Estimates from a network trained on simulations for materials that may not exist.

Nb3Zn2In2Ni3Sb5 (P-1, No. 2)
functional: ML-r²SCAN
unscreened free-carrier plasma energy ħω_p: 2.16 eV

Nb2Al2Zn9CuAu2 (C2)
functional: ML-r²SCAN
unscreened free-carrier plasma energy ħω_p: 3.72 eV

NbGa3Pd3Pt9 (Cmcm, No. 63)
functional: ML-r²SCAN
unscreened free-carrier plasma energy ħω_p: 3.12 eV

La4AlIn3Ag8Sn8 (C2, No. 5)
functional: ML-r²SCAN
unscreened free-carrier plasma energy ħω_p: 2.77 eV